Estimated by a model fitted to DFT

estimated HSE06 predicts that In on Hf's site next to O on Hf's site in monoclinic HfO2 [P21/c] has an association energy ((In_Hf-O_Hf)′′′′′ formed from In_Hf′ + O_Hf′′′′, isolated defects minus complex) of -0.39 eV.
ML-predicted r2SCAN predicts that Si-vacancy-assisted migration of Si-site Mg in 3C-silicon carbide (+2 charge state) has a migration barrier of 5.26 eV.